Estimates, from a fitted model

For each compound: ML-estimated energy gap [eV]; ML-estimated average volume per atom [Å³]
Hg3Bi2(SeCl4)2 (C2/m, monoclinic), 3.07 27.3
SrLa2O4, 5.01 16.68
CuAl0.9In0.1Se2 (I-42d, tetragonal), 2.42 21.8
K3RbSn3S8, 2.61 28.7
Ba0.892Eu0.096Dy0.004Ti1.01O2.89, 3.20 12.87
K2Hg3I8, 2.54 42.0
Ba2ScVO6, 2.54 13.66
P1.9Sb0.1Se2.9, 2.22 25.8